Estimated by a model fitted to DFT

According to ML-estimated HSE06, the first-neighbour pair formed by Ti occupying one Zn site and one P atom in place of a host Zn atom in wurtzite ZnO has a binding energy with the Fermi level at mid-gap of -1.67 eV.
At the surrogate HSE06 level, Ta_Si with a neighbouring V_Si [-2] in silicon shows an activation energy for migration of 1.96 eV.
At the ML-predicted HSE06 level, Nb on Mo's site next to Ti on Mo's site in 2H-MoS2 (space group P63/mmc) (remark: shallow levels aren't counted) shows a position of the -1/-2 level above the VBM of 0.61 eV.
According to ML-estimated HSE06, a nearest-neighbor pair of Ni on the Sc site and Al replacing a Sc atom in cubic Sc2O3 (space group Ia-3) has a binding energy (positive if they attract) (Fermi level at the conduction band's bottom) of 0.25 eV.